Machine-learning estimates, not calculations

crystal  theory  remark  ideal work of separation [J m⁻²]
trigonal MgBr₂(0001)/rhombohedral Bi₂Te₂Se(0001) junction  ML-r2SCAN+rVV10  -  0.19
triclinic Ca₂V₂O₇(001)/monoclinic LuTaO₄(010) junction  ML-r2SCAN+rVV10  -  0.79
rhombohedral KYS₂(101̄4)/cubic ZnSe₂(110) junction  ML-r2SCAN+rVV10  -  0.6
cubic La(100)/cubic AlP(100) junction  ML-r2SCAN+rVV10  this method failed a lab check: work of separation  2.58
RuB₂(210)–Ti(0001) interface  ML-r2SCAN+rVV10  this method has passed no lab check, and failed one on pairs that react  5.15
CrB-type TaB(010)/rock-salt GdSb(100) junction  ML-r2SCAN+rVV10  -  3.48
Pnma GdScO3(100) on P4/nmm SnO(001)  ML-r2SCAN+rVV10  -  0.43
CsCl-type PrHg(111)/cubic SrTiO₃(100) junction  ML-r2SCAN+rVV10  this method failed a lab check: work of separation  1.87
β′-TaRu(101)/fcc Pb(111) junction  ML-r2SCAN+rVV10  -  2.35
monoclinic Al₂O₃(100)/cubic CeO₂(110) junction  ML-r2SCAN+rVV10  -  1.14
Fm-3m Ag(100) on Cmc21 Bi2GeO5(110)  ML-r2SCAN+rVV10  this method failed a lab check: work of separation  0.71
C2/m TaAs2(20-1) on Fm-3m AgCl(100)  ML-r2SCAN+rVV10  this method failed a lab check: work of separation  0.87